Estimated by a model fitted to DFT

According to ML-estimated r2SCAN+rVV10, cubic YPt3 (110) on top of cubic Nb3Al2C (110) has a work of separation of 5.3 J/m².
At the ML-estimated r2SCAN+rVV10 level, tetragonal Y2BiO2 (101) on top of hexagonal Pm (0001) shows a work of separation of 1.7 J/m².
At the ML-estimated r2SCAN+rVV10 level, R-3m RbLaS2(10-11) on R-3m Sb2Te3(0001) shows a work of separation of 0.3 J/m².
According to ML-estimated r2SCAN+rVV10, Fd-3m LaNi2(111) on Pm-3m YbIn(100) has a work of separation of 2.4 J/m².
According to ML-estimated r2SCAN+rVV10, I4/mcm Mo2B(211) on Pm-3m AuZn(100) has a work of separation of 3.1 J/m².
According to ML-estimated r2SCAN+rVV10, cubic SrTiO3 (100) on top of cubic HfPdSn (100) has a work of separation of 1.6 J/m².
According to ML-estimated r2SCAN+rVV10, hexagonal ZrNi3 (10-10) on top of cubic PdCu3 (100) has a work of separation of 3.9 J/m².
According to ML-estimated r2SCAN+rVV10, TaN (11-20) [P-6m2] on top of cubic Co2MnGa (110) has a work of separation of 3.7 J/m².
According to ML-estimated r2SCAN+rVV10, tetragonal MgH2 (101) on top of rhombohedral Sr3P2O8 (0001) has a work of separation of 0.5 J/m².
According to ML-estimated r2SCAN+rVV10, D03 LaMg3 (110) on top of fcc Cu (100) has a work of separation of 2.6 J/m².
According to ML-estimated r2SCAN+rVV10, Fm-3m Co(111) on P-6m2 WC(10-11) has a work of separation of 4.6 J/m².
At the ML-estimated r2SCAN+rVV10 level, I4/mmm In(001) on Fm-3m ZrB12(100) shows a work of separation of 2 J/m².